Surrogate-model predictions

compound; functional; remark; result
R-3m Bi(01-15) on P-3m1 Er2O2Se(0001); surrogate r2SCAN+rVV10; this method failed a lab check: work of separation; work of interfacial separation 0.4 J m⁻²
Cu2SnTe3 (101) on top of bcc W (111); surrogate r2SCAN+rVV10; -; work of interfacial separation 3 J m⁻²
P21/m NbSe3(001) on Fm-3m LiI(110); surrogate r2SCAN+rVV10; this method failed a lab check: work of separation; work of interfacial separation 0.3 J m⁻²
Mo (111) on top of Ni2In3 (10-10); surrogate r2SCAN+rVV10; -; work of interfacial separation 3.8 J m⁻²
TiSe (10-10) on top of NbRu (110); surrogate r2SCAN+rVV10; -; work of interfacial separation 2.7 J m⁻²
Hf2Si (101) on top of RbNdO2 (10-14); surrogate r2SCAN+rVV10; this method failed a lab check: work of separation; work of interfacial separation 1.2 J m⁻²
Ta (100) on top of SrPd2 (110); surrogate r2SCAN+rVV10; -; work of interfacial separation 3.6 J m⁻²
KNbO3 (100) on top of NdSF (001); surrogate r2SCAN+rVV10; -; work of interfacial separation 0.5 J m⁻²
Fm-3m TaN(100) on Fm-3m PbS(100); surrogate r2SCAN+rVV10; this method failed a lab check: work of separation; work of interfacial separation 1.6 J m⁻²
Sr (001)/Y-ended YB2 (11−21) stack; surrogate r2SCAN+rVV10; this method has passed no lab check, and failed one on pairs that react; work of separation (WoS) 1 J m⁻²
NaCl (110) on top of orthorhombic SrZrO3 (001); surrogate r2SCAN+rVV10; -; work of interfacial separation 1.1 J m⁻²
SrRuO3 (010) on top of CoB (210); surrogate r2SCAN+rVV10; -; work of interfacial separation 2.5 J m⁻²
hexagonal Co (10-10) on top of BiPO4 (10-10); surrogate r2SCAN+rVV10; this method failed a lab check: work of separation; work of interfacial separation 1.1 J m⁻²
MoN (11-20) on top of Mg2Sn (111); surrogate r2SCAN+rVV10; this method failed a lab check: work of separation; work of interfacial separation 1.9 J m⁻²
Fd-3m PrPt2(100) on I4/mmm WSi2(110); surrogate r2SCAN+rVV10; -; work of interfacial separation 3.4 J m⁻²
TaO2 (110) on top of NaLuS2 (0001); surrogate r2SCAN+rVV10; this method failed a lab check: work of separation; work of interfacial separation 0.6 J m⁻²
LaSeF (10-10) on top of Rb2HgO2 (001); surrogate r2SCAN+rVV10; -; work of interfacial separation 0.4 J m⁻²
Al (100) on top of MnSe (100); surrogate r2SCAN+rVV10; this method failed a lab check: work of separation; work of interfacial separation 1 J m⁻²
TiN (100) on top of SiO2 (001) [I-42d]; surrogate r2SCAN+rVV10; this method failed a lab check: work of separation; work of interfacial separation 1.5 J m⁻²
Pm-3m MgAg(111) on F-43m GaAs(110); surrogate r2SCAN+rVV10; this method failed a lab check: work of separation; work of interfacial separation 1.2 J m⁻²
CuPN2 (100) on top of Sn2S3 (001); surrogate r2SCAN+rVV10; -; work of interfacial separation 1 J m⁻²
BaF2 (111) on top of Li3As (10-10); surrogate r2SCAN+rVV10; -; work of interfacial separation 0.9 J m⁻²
Zr5Ge3 (10-10) on top of ZrRh3 (100); surrogate r2SCAN+rVV10; -; work of interfacial separation 4.9 J m⁻²
AgAlSe2 (110) on top of MgGeP2 (110); surrogate r2SCAN+rVV10; -; work of interfacial separation 1.3 J m⁻²